ML-r²SCAN+U gives Rh<sub>2</sub>ThSr<sub>2</sub>BaO<sub>10</sub> (11-1) (C2/m) (from the bulk band edges) a valence band maximum below the vacuum level of 4.49 eV.
ML-hybrid DFT (HSE06) predicts that Be<sub>8</sub>MgP<sub>6</sub> (001) (P2<sub>1</sub>/m) (from the bulk band edges) has a valence band maximum below the vacuum level of 4.59 eV.
ML-hybrid DFT (HSE06) predicts that SiNCl (010) (Pmn2<sub>1</sub>) (from the bulk band edges) has a valence band maximum below the vacuum level of 8.04 eV.
ML-DFT (r2SCAN) predicts that a (100)-oriented surface of YNbO<sub>4</sub> (yttrium niobate) (P-1) (from the bulk band edges) has a valence band maximum below the vacuum level of 7.22 eV.
ML-hybrid DFT (HSE06) gives a (100)-oriented surface of LaRhO<sub>3</sub> (lanthanum rhodate) (Pnma) (from the bulk band edges) a valence band maximum below the vacuum level of 5.35 eV.
ML-r²SCAN+U predicts that FeCaP<sub>4</sub>O<sub>12</sub> (100) (C2/c) (from the bulk band edges) has a valence band maximum below the vacuum level of 6.08 eV.
ML-hybrid DFT (HSE06) gives a (01-12)-oriented surface of GaAsO<sub>4</sub> (gallium arsenate) (P3<sub>1</sub>21) (from the bulk band edges) a valence band maximum below the vacuum level of 9.83 eV.
ML-hybrid DFT (HSE06) gives the (510) surface of Na6GaPd3RhF21 (C2/m) (from the bulk band edges) a valence band maximum below the vacuum level of 8.08 eV.
ML-hybrid DFT (HSE06) predicts that FrNS<sub>2</sub>O<sub>4</sub>F<sub>2</sub> (010) (P2<sub>1</sub>/c) (from the bulk band edges) has a valence band maximum below the vacuum level of 8.80 eV.
ML-hybrid DFT (HSE06) gives a (110)-oriented surface of Li<sub>2</sub>WO<sub>4</sub> (lithium tungstate) (C2/c) (from the bulk band edges) a valence band maximum below the vacuum level of 8.25 eV.
ML-DFT (r2SCAN) gives a (12-31)-oriented surface of Sc<sub>2</sub>(SeO<sub>3</sub>)<sub>3</sub> (scandium selenite) (P6<sub>3</sub>/m) (from the bulk band edges) a valence band maximum below the vacuum level of 7.17 eV.
ML-DFT (r2SCAN) gives the (40-1) surface of C10H18CdN4O8 (C2/m) (from the bulk band edges) a valence band maximum below the vacuum level of 6.42 eV.